Calculated results with some random noise added

According to approximate HSE06, C on O's site next to N on O's site in monoclinic HfO2 (P21/c) (remark: a level of C_O–N_O may be missing) has a binding energy in the neutral charge state of 2.74 eV.